Estimated by a model fitted to DFT

Within estimated HSE06, Hf on Ge's site next to S on O's site in hexagonal GeO2 (remark: shallow levels aren't counted) is found to have a transition level for +3/+2 relative to the VBM of 0.73 eV. Within ML-estimated HSE06, the Ga_Al-Sn_Al complex in rhombohedral LaAlO3 in R-3c is found to have a binding energy (positive if they attract) (Ga_Al(+1) + Sn_Al(+1) → Ga_Al–Sn_Al(+2)) of -0.07 eV. Within surrogate HSE06, a complex of Mn occupying one Si site and an interstitial Cu atom at nearest-neighbour separation in hafnon, HfSiO4 is found to have an energy released by the reaction Mn_Si(0) + Cu_i(+2) → Mn_Si–Cu_i(+2) of 0.71 eV. Within surrogate HSE06, a single Cu interstitial immediately neighbouring Pd on the C sublattice in 3C-SiC is found to have a binding energy (Fermi level at the valence band's top) of -0.31 eV. Within surrogate HSE06, a single C atom replacing O in the first coordination shell of As substituting for O in β-Ga2O3 (remark: shallow levels aren't counted) is found to have a +5/+3 charge-state transition energy above the VBM of 1.05 eV. A nearest-neighbor pair of a C_Y substitution and Al substituting for Y in cubic Y2O3 in Ia-3 was studied in ML-predicted HSE06, where its binding energy (positive if they attract) (Al_Y(0) + C_Y(-1) → Al_Y–C_Y(-1)) equals 0.96 eV. Within estimated HSE06, W occupying one Hf site directly beside W on the Hf sublattice in monoclinic HfO2 is found to have a complex binding energy, W_Hf(-1) + W_Hf(-1) + e⁻ → W_Hf–W_Hf(-3) of 0.33 eV. A single F atom replacing Ge as a nearest neighbour of Mg on the Ge sublattice in SiGe, ordered as zinc blende (the real alloy is random) was studied in ML-estimated HSE06, where its binding energy associated with F_Ge(+3) + Mg_Ge(-2) → F_Ge–Mg_Ge(+1) equals 2.14 eV. The Zn_Al-Co_i pair in alpha-Al2O3 in R-3c was studied in ML-estimated HSE06, where its association energy for Zn_Al(-1) + Co_i(+1) → Zn_Al–Co_i(0) equals 0.72 eV. Within ML-predicted HSE06, substitutional vanadium next to substitutional P in Si (remark: shallow levels aren't counted) is found to have an E(+/0) - E_VBM of 0.43 eV. Ca_C + V_C complex in rock-salt TaC was studied in ML-estimated r2SCAN, where its migration energy equals 4.31 eV. One Sr atom in place of a host Zr atom with a single P atom replacing O as its nearest neighbour in monoclinic ZrO2 was studied in ML-predicted HSE06, where its binding energy of the 0 complex equals 1.46 eV. Within ML-predicted HSE06, Zn on In's site next to interstitial F in cubic InP in F-43m is found to have a defect-pair binding energy for Zn_In(-1) + F_i(+1) → Zn_In–F_i(0) of 0.61 eV. Within surrogate HSE06, one Mn atom in place of a host Al atom directly beside the Mn_Al substitutional defect in wurtzite AlN (remark: shallow levels aren't counted) is found to have a thermodynamic +2/+1 level above the valence band of 0.77 eV. Within ML-estimated HSE06, a nearest-neighbor pair of a Co atom at an interstitial site and Sn at a Zn site in zinc-blende ZnTe is found to have a charge-neutral pair binding energy of 0.29 eV. Li at an interstitial site as a nearest neighbour of a single Si atom replacing N in wurtzite GaN in P63mc was studied in ML-estimated HSE06, where its binding energy evaluated at the conduction band's bottom equals 0.75 eV. The As_Ga-V_As pair in zinc-blende GaAs in F-43m was studied in estimated HSE06, where its binding energy for As_Ga(+1) + v_As(+1) → As_Ga–v_As(+2) equals 0.97 eV. Within ML-estimated r2SCAN, Ti migration by the interstitial mechanism in Si3N4 in P63/m (β-phase, charge +4) is found to have a migration energy of 0.57 eV. Within ML-estimated HSE06, the H interstitial and Al on the Ca sublattice on neighbouring sites in CaF2 in Fm-3m (remark: shallow levels aren't counted) is found to have a thermodynamic +2/0 level above the valence band of 5.17 eV. Within surrogate r2SCAN, migration of interstitial rhenium in SnO2 in P42/mnm (rutile, charge +5) is found to have a long-range migration barrier of 1.53 eV. C on O's site next to Li on Cu's site in Cu2O in Pn-3m was studied in surrogate HSE06 (remark: shallow levels aren't counted), where its 0/-1 level, VBM-referenced equals 0.92 eV. Al on Zr's site next to Te on O's site in Hf0.5Zr0.5O2 in hafnia's polar orthorhombic form, with Hf and Zr in alternate (001) planes was studied in ML-HSE06, where its energy gain upon Al_Zr(-1) + Te_O(+6) → Al_Zr–Te_O(+5) equals 3.46 eV. A nearest-neighbor pair of interstitial F and Fe on the W site in bulk 2H-WS2 was studied in estimated HSE06 (remark: shallow levels aren't counted), where its thermodynamic charge transition level (-1/-3) from the valence band equals 1.4 eV. One Zn atom in place of a host Sc atom next to a single Sn atom replacing Sc in cubic Sc2O3 was studied in ML-estimated HSE06 (remark: shallow levels aren't counted), where its E(0/-2) − E_VBM equals 4.53 eV.